Rough figures, taken from calculations and perturbed at random.

We consider the ($\mathrm{Si_{Hf}}$–$\mathrm{N_{O}}$) defect complex in o-hafnium oxide (Pca2$_{1}$, orthorhombic) (remark: some electrons of N_O–Si_Hf(-3) may be the host's own), for which the approximate DFT-HSE06 metastable (-3/-4) level relative to the valence band maximum is about 5.39 eV.
Approximate DFT-HSE06 predicts the metastable (+2/+1) level relative to the valence band maximum for the ($\mathrm{Te_{P}}$–$\mathrm{S_{P}}$) defect complex in zinc-blende gallium phosphide to be 1.58 eV.
In the approximate DFT-HSE06 description of the ($\mathrm{O_{i}}$–$\mathrm{C_{Al}}$) defect complex in sapphire (alumina) (remark: some electrons of C_Al–O_i(-5) may be the host's own; C_Al–O_i(-5) may not be converged), the metastable (-4/-5) level relative to the valence band maximum is 7.14 eV.
Here the metastable (-1/-2) level relative to the valence band maximum for the ($\mathrm{Lu_{Hf}}$–$\mathrm{C_{O}}$) defect complex in monoclinic hafnium oxide is given by approximate DFT-HSE06 as 3.62 eV.
For the ($\mathrm{Ta_{Hf}}$–$\mathrm{Si_{Hf}}$) defect complex in ordered Hf$_{0.5}$Zr$_{0.5}$O$_{2}$ (Pc, monoclinic, compositionally ordered alloy) (remark: some electrons of Si_Hf–Ta_Hf(-4) may be the host's own; Si_Hf–Ta_Hf(-4) may not be converged), approximate DFT-HSE06 gives the metastable (-3/-4) level relative to the valence band maximum as 5.22 eV.
With approximate DFT-HSE06, the metastable (-1/-2) level relative to the valence band maximum for the ($\mathrm{Sr_{Hf}}$–$\mathrm{Sc_{Hf}}$) defect complex in monoclinic hafnium oxide (P2$_{1}$/c, monoclinic) (remark: the host may rearrange around Sc_Hf–Sr_Hf(-1)) is 1.8 eV.
Turning to the ($\mathrm{Y_{Al}}$–$\mathrm{C_{Al}}$) defect complex in alpha-alumina, the approximate DFT-HSE06 metastable (-1/-2) level relative to the valence band maximum amounts to 6.10 eV.
The predicted metastable (-1/-2) level relative to the valence band maximum for the point defect $\mathrm{Ta_{Hf}}$ in ordered Hf$_{0.5}$Zr$_{0.5}$O$_{2}$ (Pc, monoclinic, compositionally ordered alloy), using approximate DFT-r2SCAN, is about 3.9 eV.
With exchange and correlation described by approximate DFT-r2SCAN, the metastable (-2/-3) level relative to the valence band maximum for the ($\mathrm{V_{Y}}$–$\mathrm{Al_{Y}}$) defect complex in C-type yttrium oxide is 1.7 eV.
